Machine-learning estimates, not calculations

monoclinic HfO2 (P21/c), 1NN complex of an extra Li atom between lattice sites with one P atom in place of a host O atom by ML-predicted HSE06 → energy lowering upon pairing, P_O(+1) + Li_i(+1) → P_O–Li_i(+2) 0.11 eV